Approximate values: calculated results with some random noise added.

Applied to a Σ13(134) grain boundary in Ir with C in hole 3 and F for its roomy atom and N for its tight atom, approximate r2SCAN (Ansatz, on a learned potential's structure, mesh ang: 32) gives the segregation energy normalised per defect as about -1.21 eV.
Entry for a Σ9(221) Ir grain boundary with the atom at the expanded site removed: approximate HSE06 (Ansatz, on a learned potential's structure, coarse mesh) segregation energy normalised per defect = about -1.8 eV.
Result for a Σ7(123) grain boundary in Ir (structure 2) with Si at interstitial site 3, approximate r²SCAN level, segregation energy normalised per defect: -1.96 eV.
Applied to the Cu Σ5(210) GB with three O interstitials (sites 1, 2 and 3), approximate r2SCAN (VASP, on a learned potential's structure, cutoff ev: 450, mesh ang: 32) gives the segregation energy normalised per defect as about -0.83 eV.
Within the approximate r²SCAN approximation, the segregation energy normalised per defect for a (10-11) GB in ruthenium decorated with N in void 3, in a supercell 2 times the size of the base cell takes the value -0.62 eV.
Within the approximate r²SCAN approximation, the segregation energy normalised per defect for a Σ = 5 (310) boundary in iridium containing carbon in interstitial void 1 takes the value -1.6 eV.
The approximate LDA (VASP, mesh ang: 32) functional places the segregation energy normalised per defect for a 2-fold supercell of the cobalt Σ = 19 (331) grain boundary with nitrogen occupying interstice 1 at about -0.2 eV.
Applied to a (20-21) grain boundary in Ru with O at interstitial site 1, H at interstitial site 3 and substitutional Cl at the expanded site, approximate r²SCAN gives the segregation energy normalised per defect as -1.44 eV.
The approximate r²SCAN prediction for the segregation energy normalised per defect of a (10-14) grain boundary in Ru with S in hole 1 is about -3.14 eV.
Turning to the O-doped Mo Σ5(310) GB (tight-site substitution), the approximate r2SCAN (Ansatz, on a learned potential's structure, mesh ang: 24) segregation energy normalised per defect amounts to -2.32 eV.
For a Σ3(111) grain boundary in Ir with P for its roomy atom, in a 3-fold cell, the segregation energy normalised per defect expected from approximate LDA (Quantum ESPRESSO, on a learned potential's structure, mesh ang: 32) is about -0.77 eV.
Property: segregation energy normalised per defect; system: a Σ5(310) grain boundary in Mo with C for its tight atom; approximate LDA (VASP, on a learned potential's structure, grain ang: 16, relaxed ang: 10) value: about -2.74 eV.
The approximate r²SCAN result for the segregation energy normalised per defect of a (10-13) grain boundary of ruthenium whose interstitial holes 1 and 3 are both filled by S is about -1.31 eV.
Next is the Ru (20-21) GB co-doped with S (interstitial position 1) and O (large-volume substitutional position), where approximate HSE06 (Ansatz, on a learned potential's structure, coarse mesh) puts the segregation energy normalised per defect at about -1.44 eV.
The approximate r2SCAN (VASP, on a learned potential's structure, cutoff ev: 450, mesh ang: 32, semicore: True) segregation energy normalised per defect for a Σ19(331) grain boundary in Rh with O in hole 1 is -1.4 eV.
